## Mg3Mo deposited on a-HfSiO4, with 2 interfacial O atoms per nm²
ML-DFT-r2SCAN results
remark: a learned potential made the glass; this method failed a lab check
effective workfunction Φ_eff: 3.77 eV